Estimated by a model fitted to DFT

Crystal; Space group; System; Method; Remark; (2+/1+) double donor level above the valence band [eV]
monoclinic HfO2; P21/c; P on Hf's site next to Si on Hf's site; estimated HSE06; shallow levels aren't counted; 0.61